{"formula": "(211) Tm5AsS4 surface", "sg": "No. 71", "xc": "ML-RPBE", "hydrogen adsorption energy calculated with the RPBE functional [eV]": -0.04}
{"formula": "melt-quenched amorphous Te-Ge-Si-Se (24 at.% Ge, 18 at.% Si and 5 at.% Se, balance Te)", "xc": "ML-r2SCAN with HSE06's shift", "remark": "a learned potential made the glass; this method failed a lab check", "estimated E_g (Tauc) [eV]": 0.79}
{"formula": "zirconium gold germanide Zr2Au6Ge", "sg": "No. 164", "xc": "ML-r2SCAN", "ω_p [eV]": 4.02}
{"formula": "Ga2AsP(112) [zincblende (110)]/Ge3N4(10-10) heterointerface", "xc": "ML-r2SCAN+rVV10 with HSE06 band edges", "VBO (Ga2AsP relative to Ge3N4) [eV]": 1.21}
{"formula": "cesium magnesium zirconium selenide Cs2MgZrSe4", "sg": "No. 65", "xc": "ML-r2SCAN", "effective mass of holes [m₀]": 0.76}
{"formula": "1L-SnS2/1T-TaS2", "xc": "ML-r2SCAN+rVV10", "unrelaxed interfacial cleavage energy [J m⁻²]": 0.23}
{"formula": "Pd2Ge contact to AlGaSb2(110)", "xc": "ML-r2SCAN", "energy per unit interface area [J m⁻²]": 0.34}
{"formula": "thallium barium niobium oxide TlBa2NbO6", "sg": "No. 87", "xc": "ML-r2SCAN", "electronic contribution to the dielectric constant from r2SCAN": 5.12}